Approximate values: calculated results with some random noise added.

Approximate HSE06 + SOC band offset VBM(Si₀.₅₆₂₅Ge₀.₄₃₇₅) − VBM(Si₀.₃₄₃₇₅Ge₀.₆₂₅Sn₀.₀₃₁₂₅) for the SiGe (Ge fraction 0.4375)/Si₀.₃₄₃₇₅Ge₀.₆₂₅Sn₀.₀₃₁₂₅ heterojunction, pseudomorphic on Si₀.₅Ge₀.₅(001): -0.4 eV.
In approximate dielectric-dependent hybrid + SOC, the band offset VBM(PbTiO₃) − VBM(KNbO₃) associated with the PbTiO₃/KNbO₃ heterojunction, pseudomorphic on PbTiO₃(001) is 0.9 eV.
In approximate HSE06 + SOC, the band offset CBM(AlSb) − CBM(In₀.₃₁₂₅Al₀.₆₂₅Ga₀.₀₆₂₅Sb) associated with the In₀.₃₁₂₅Al₀.₆₂₅Ga₀.₀₆₂₅Sb/AlSb heterojunction, pseudomorphic on GaSb(001) is -0.10 eV.
What does approximate r2SCAN (Ansatz, on a learned potential's structure, mesh ang: 32) give for the ΔE_seg per defect of a Cu Σ3(111) grain boundary with a vacancy at the loose site and substitutional S at the tight site (3-fold supercell)? -0.24 eV.
Modelling monolayer GaS on RuO2(110) with approximate r2SCAN+rVV10, one finds that the unrelaxed separation energy per unit area is about 0.2 J m-2.
Based on approximate LDA (Quantum ESPRESSO, on a learned potential's structure, mesh ang: 32), the ΔE_seg per defect for the Mo Σ3(110) twist GB with substitutional S at the open site is estimated at about -0.64 eV.
Density functional theory with approximate r2SCAN+rVV10 puts the work of separation for AlInN₂(100) (Pmc2₁) [wurtzite (11-20)] covered by Nd₂O₂Se(01-11) (P-3m1) at 2.06 J m-2.
Checked the approximate r2SCAN+rVV10 with HSE06 band edges φ_Bn for the TaO₂(101) (P4₂/mnm)/BaZnF₄(110) (Cmc2₁) contact (remark: this method failed a lab check: a barrier's change between two metals on one substrate) and got 0.72 eV.
For In0.625Al0.375As/In0.8125Al0.1875As0.9375Sb0.0625 on In0.0625Ga0.9375Sb(001), the approximate HSE06 + SOC band offset VBM(In₀.₆₂₅Al₀.₃₇₅As) − VBM(In₀.₈₁₂₅Al₀.₁₈₇₅As₀.₉₃₇₅Sb₀.₀₆₂₅) is 0.06 eV.
Approximate r2SCAN (Ansatz, relaxing) puts the ΔE_seg per defect for a Σ5(310) grain boundary in Ir with B at interstitial site 1 and C at interstitial site 2 at -1.5 eV.
If approximate HSE06 is used for the Y–vacancy complex (Y_{Hf}–V_{O}) in ordered Hf₀.₅Zr₀.₅O₂ (Pc, monoclinic, an ordered alloy), the resulting binding energy (energy cost of separating the pair) for neutral defects is about 3.89 eV.
This section concerns Ta migration by the vacancy mechanism in Ti (P63/mmc, hcp, on Ti's site, paired with a vacancy of Ti), whose formation energy of a vacancy in approximate r2SCAN is about 2.64 eV.
For a system consisting of Br in Ru at 500 K, the approximate r2SCAN free energy change per solute atom on segregation from the bulk to grain boundaries is -1.60 eV.
The value we adopt for the approximate HSE06 binding energy (energy cost of separating the pair) for neutral defects of Mg on Zn's site next to a vacancy of In in InGaZnO4 (P2/m, an ordered alloy) (remark: the host may rearrange around Mg_Zn–v_In(0); Mg_Zn–v_In can rearrange into a lower defect; the host may rearrange around v_In(0)) is 0.04 eV.
In this work, the (-/+) defect level below the bottom of the conduction band for the Mg–Nb complex (Mg_{Hf}–Nb_{Hf}) in monoclinic HfO₂ (P2₁/c, monoclinic) (remark: the host may rearrange around Mg_Hf–Nb_Hf(+1)) at the approximate HSE06 level is 4.35 eV.
